Estimates, from a fitted model

Columns: ML-estimated elastic constant C13 [gigapascals]; ML-estimated bulk modulus [gigapascals]; ML-estimated Debye temperature [K]
Ni4OF6, 89 122 470
SrAl2IF7, 29.6 46.5 310
EuV0.85P0.15O4, 85 126 399
GdRe4.4Mn0.6, 136 230 264
Cu3Al2Hf6O18, 126 189 451
ZrBr3.04I0.06, 8.4 15.7 146
Ru5Sn3, 123 181 281
Ti2C0.46N0.46, 96 187 615
Si0.8Ge0.2C, 64 218 996
BaFe2SiO2, 61 97 380
Mn0.99Ca0.01O2, 140 192 675
Pd0.85Cu0.15, 160 181 291
SrBe(TiO3)2, 122 171 591
Al2Cr, 56 110 521
Sc0.4Bi1.6Te3, 26.6 37.8 167
HgH (mercury monohydride) (No. 139), 19.9 21.1 113
Fe2HgS3 (No. 164), 32.6 42.4 211
Hf2MnP2N2O8, 83 118 436
F2, 2.73 4.01 157
Pb(HSe)2 (No. 164), 12.0 16.5 132
Ce4Si2S2.7Mo0.3O7, 69 112 383